Properties predicted by machine learning for possibly hypothetical materials.

Calculations on ordered Ge0.125Si0.875N (C2221) with ML-r2SCAN yield a bulk modulus B of 199 GPa. Calculations on S3V2 (P21/m) with ML-r2SCAN yield a bulk modulus B of 69 GPa. With ML-r2SCAN, we obtain for Au2Ba3Pd4Sb3Sr (Pm) a bulk modulus B of 59 GPa. With ML-r²SCAN+rVV10, we obtain for MgAl2GeN4 (Pmn21) a bulk modulus B of 190 GPa.